Predictions of a model fitted to DFT for possibly hypothetical materials (not first-principles results).

| formula | space group | method | mean electron effective mass [m_e] |
|---|---|---|---|
| MgO<sub>6</sub>TeV<sub>2</sub> | P1, #1 | ML-r2SCAN+U | 4.7 |
| ClCuH₂KO₆Se₂ | P2/c | ML-r2SCAN+U | 18.6 |
| I<sub>15</sub>NpRb<sub>3</sub>Sc<sub>3</sub> | P6<sub>3</sub>cm, #185 | ML-r2SCAN+rVV10 | 12.5 |
| CdLi<sub>2</sub>O<sub>8</sub>S<sub>2</sub> | C2/c, #15 | ML-r²SCAN | 0.63 |
| Li<sub>2</sub>O<sub>4</sub>Zn | Imma, #74 | ML-r2SCAN+U | 0.97 |
| Al<sub>2</sub>BeCs<sub>2</sub>H<sub>11</sub>K | Fm-3m, #225 | ML-r²SCAN | 0.47 |
| Ga<sub>7</sub>N<sub>8</sub>Y | Cm, #8 | ML-r²SCAN | 0.212 |
| C6O3N6 | P21 | ML-r2SCAN+rVV10 | 4.1 |
| Se14H16MnBr2O6 | P3m1 | ML-r2SCAN+rVV10 | 1.66 |
| H<sub>2</sub>MnNpO<sub>6</sub> | P-1, #2 | ML-r²SCAN | 3.7 |
| Ca<sub>2</sub>S<sub>4</sub>Zr | Pbam, #55 | ML-r2SCAN+rVV10, without spin-orbit coupling | 0.77 |
| LaMoO<sub>6</sub>U | P-31c, #163 | ML-r2SCAN+U | 18.8 |